Surrogate-model predictions

rhombohedral LiCoO2(0001)/rhombohedral Bi2Te2Se(0001) was studied in ML-r2SCAN+rVV10, where its work of separation equals 0.5 J/m².
Within ML-r2SCAN+rVV10, tetragonal Ti5Se4(100)/trigonal MgCl2(0001) (remark: this method failed a lab check: work of separation) is found to have a work of separation of 0.15 J/m².
Within ML-r2SCAN+rVV10, P-62m Pd2Si(0001) on P63/mmc Nb2GaC(0001) is found to have a work of separation of 4.59 J/m².
Within ML-r2SCAN+rVV10, P3121 IrGe4(0001) on Im-3m Mo(110) is found to have a work of separation of 3.84 J/m².
orthorhombic Co2Si(001)/cubic C(110) was studied in ML-r2SCAN+rVV10 (remark: this method failed a lab check: work of separation), where its work of separation equals 4.59 J/m².
Within ML-r2SCAN+rVV10, cubic BaSnO3(100)/cubic Li2S(111) is found to have a work of separation of 1.21 J/m².
hexagonal Co(10-10)/rhombohedral Y2C(0001) was studied in ML-r2SCAN+rVV10, where its work of separation equals 3.32 J/m².
cubic TaN(100)/TiSi2(010) (Cmcm) was studied in ML-r2SCAN+rVV10, where its work of separation equals 2.88 J/m².
cubic V3Sb(100)/tetragonal Ni2B(110) was studied in ML-r2SCAN+rVV10, where its work of separation equals 4.35 J/m².
Within ML-r2SCAN+rVV10, the VB(101) (CrB type)–Ir(001) interface (remark: this method has passed no lab check, and failed one on pairs that react) is found to have a work of separation of 5.41 J/m².
orthorhombic BiTi8O7(010)/tetragonal CuAl2(101) was studied in ML-r2SCAN+rVV10, where its work of separation equals 1.53 J/m².
trigonal SrZn2P2(10-11)/orthorhombic Ca2SiO4(100) was studied in ML-r2SCAN+rVV10, where its work of separation equals 0.82 J/m².
Within ML-r2SCAN+rVV10, the Hf-terminated HfB2(0001) (aluminium diboride type)–Re(0001) interface (remark: this method has passed no lab check, and failed one on pairs that react) is found to have a work of separation of 5.25 J/m².
Within ML-r2SCAN+rVV10, Fm-3m TbAs(100) on P41212 TeO2(101) (remark: this method failed a lab check: work of separation) is found to have a work of separation of 1.23 J/m².
Within ML-r2SCAN+rVV10, cubic CuBr(110)/cubic ZnAl2O4(110) is found to have a work of separation of 0.82 J/m².
Within ML-r2SCAN+rVV10, cubic InP(100)/cubic CoAl2O4(100) is found to have a work of separation of 2.2 J/m².
Within ML-r2SCAN+rVV10, cubic GaP(100)/cubic BaTe(100) is found to have a work of separation of 0.57 J/m².
cubic YNi2(100)/cubic HfIr3(100) was studied in ML-r2SCAN+rVV10, where its work of separation equals 4.5 J/m².
Within ML-r2SCAN+rVV10, orthorhombic Ca2GeO4(100)/cubic AlP(110) is found to have a work of separation of 1.48 J/m².
Within ML-r2SCAN+rVV10, the ZnAl2O4(001) (spinel type)–Mo(110) interface (remark: this method failed a lab check: a work of adhesion's change between two substrates) is found to have a work of separation of 1.72 J/m².
P63/mmc Ti2GaN(0001) on Fm-3m ThN(100) was studied in ML-r2SCAN+rVV10, where its work of separation equals 2.33 J/m².
cubic HfRu(110)/cubic SrTl(100) was studied in ML-r2SCAN+rVV10, where its work of separation equals 2.23 J/m².
Fe(110) on TaN-ended Ta2N(−12−11) (ε-Fe2N structure) was studied in ML-r2SCAN+rVV10 (remark: this method has passed no lab check, and failed one on pairs that react), where its work of separation equals 4.18 J/m².
Within ML-r2SCAN+rVV10, cubic BeS(100)/cubic PbSe(100) is found to have a work of separation of 0.64 J/m².